ML estimates for possibly hypothetical materials (not first-principles results):

crystal & space group & system & functional & surface energy per unit area [J/m2] \\
\hline
KBiP₂Se₆(100) & P2₁/c, monoclinic & - & ML-r²SCAN+rVV10 & 0.22 \\
AsZrS & Pbca & (010) surface & ML-r²SCAN & 0.71 \\
Tm2Os3Al & P63/mmc & (0001) surface & ML-r²SCAN & 1.97 \\
Ga3AlTeSe3 & Cm & (001) surface & ML-r²SCAN+rVV10 & 0.13 \\